Crystal	Symmetry	Case	Theory	Remark	Result
CuBiGa	P4/nmm, no. 129	-	ML-r2SCAN	-	formation energy per atom 0.09 eV per atom
AsIn₂Xe₂F₁₂	P-1, no. 2	-	ML-r2SCAN+rVV10	-	formation energy per atom -2.12 eV per atom
WAl3	P4/mnc	-	ML-r2SCAN	-	bulk resistivity at room temperature 33.5 μΩ·cm
ruthenium dioxide (110) contact to α-In₂Se₃ monolayer (octahedral indium down)	-	-	ML-r2SCAN+rVV10	-	rigid work of separation 0.48 J/m²
MgCu9Zn4	I4/mcm	-	ML-r2SCAN	-	formation energy per atom -0.06 eV per atom
(111) W₅OsSi₂ surface	P4mm, no. 99	-	an ML model of the study of adsorption in HSE06+D4 (starting from r2SCAN's structures)	-	energy of adsorption of COOH from the D4-corrected HSE06 hybrid functional -2.38 eV
(001) MgSnP₂ surface	P4₁2₁2, no. 92	from the bulk band edges	ML-HSE06	-	ionization potential 5.73 eV
amorphous Er₀.₆Be₀.₄O₁.₃/gallium nitride	-	-	ML-r2SCAN with hybrid band edges	a learned potential made the glass; this method failed a lab check; 4f levels left out	electron injection barrier 1.79 eV
(31-1) Ba₂YNa₅S₆ surface	C2/m, no. 12	-	ML-r2SCAN	-	ionization potential 4.63 eV
(100) Ca₃GaAs₃ surface	Pnma, no. 62	-	ML-RPBE	-	Ead of H using RPBE 0.64 eV
(110) Sr₃Ir₄Al₄ surface	I-43m, no. 217	-	ML-r2SCAN	-	surface energy 1.24 J/m²
Na₂Sc₄Sn₂Se₃	P-3m1, no. 164	-	ML-r2SCAN	-	modulus of elasticity in shear 24.6 GPa
GeVSbO₆	P-1, no. 2	-	ML-r2SCANh	without LO-TO splitting	top zone-centre optical mode 813 cm⁻¹
Na₃IBr₂	P4₃2₁2, no. 96	-	ML-r2SCAN+rVV10	-	mh 2.85 m₀
Y₃CdTe₂	P1, no. 1	-	ML-r2SCAN+rVV10	-	modulus of elasticity in shear 31.0 GPa
ZnGaCo₃Ni₂	Fd-3m, no. 227	-	ML-r2SCAN	-	modulus of elasticity in shear 73 GPa
(001) Ti₂NbPd surface	P4/mmm, no. 123	-	ML-r2SCAN	-	work function Φ 4.08 eV
AlGaN₂(000-1) with a HfMo₂ overlayer	-	-	ML-r2SCAN	-	interface energy E_int -0.52 J/m²
K₂CO₃	C2/c, no. 15	Br replacing O, under the most favorable growth conditions for the defect	ML-r2SCAN with HSE06 band edges	further charges may be stable	defect formation energy with EF halfway between the VBM and CBM 3.16 eV
Sr3GaP3	Cmce	(111) surface	ML-r2SCAN+rVV10	-	ionization potential 3.26 eV
zinc selenide (001) with a NbCr₂ overlayer	-	-	ML-r2SCAN with HSE06 band edges	this method failed a lab check	Schottky barrier height for electrons 1.16 eV
Mg₁₂BeS₁₃	R3, no. 146	Be vacancy	ML-r2SCAN+rVV10 with HSE06 band edges	further charges may be stable	E(0/1−) - E_VBM 1.55 eV
(0001) Mg₄Ta₆In₄Bi₄N surface	P-3m1, no. 164	-	ML-r2SCAN	-	surface energy 0.23 J/m²
Li₇Mn₈O₁₆	I222, no. 23	-	ML-r2SCAN+U and HSE06	-	ε_inf 4.49